SrAl4O7(001) (C2/c)/NaInS2(10-14) (R-3m) interface by ML-r²SCAN+rVV10 (remark: this method failed a lab check) -> work of separation 0.91 J/m²